Machine-learning estimates, not calculations

We ran ML-predicted r²SCAN+rVV10 on hexagonal BaAg5(11-21) on hexagonal chromium aluminum carbide (0001) and found that its work of separation is 2.58 J/m².

We ran ML-predicted r²SCAN+rVV10 on R3m NiS(11-20) on Pnma Cr3C2(101) and found that its work of separation is 2.64 J/m².

We ran ML-predicted r²SCAN+rVV10 on Im-3m K(100) on P63/mmc YCuO2(11-22) (remark: this method failed a lab check: work of separation) and found that its work of separation is 0.79 J/m².

We ran ML-predicted r²SCAN+rVV10 on hexagonal aluminum diboride (0001) on trigonal Sb2Te(0001) and found that its work of separation is 0.56 J/m².

When Fm-3m HgPo(110) on P63/mcm Mn5Ge3(10-10) is calculated with ML-predicted r²SCAN+rVV10, the work of separation is 1.49 J/m².

We ran ML-predicted r²SCAN+rVV10 on Fm-3m Fe3Al(100) on Fd-3m MgCu2(110) and found that its work of separation is 3.26 J/m².

We ran ML-predicted r²SCAN+rVV10 on orthorhombic nickel germanide (101) on cubic potassium oxide (111) (remark: this method failed a lab check: work of separation) and found that its work of separation is 0.67 J/m².

We ran ML-predicted r²SCAN+rVV10 on P-6m2 MoC(11-20) on P63/mmc C(0001) and found that its work of separation is 0.73 J/m².